Estimated by a model fitted to DFT

The Cu–Fe complex (Cu_i–Fe_Al) in α-alumina was studied in ML-predicted HSE06 hybrid DFT, where its E_bind for Fe_Al⁻¹ + Cu_i⁻¹ -> (Fe_Al-Cu_i)⁻² (isolated defects minus complex) equals 1.18 eV.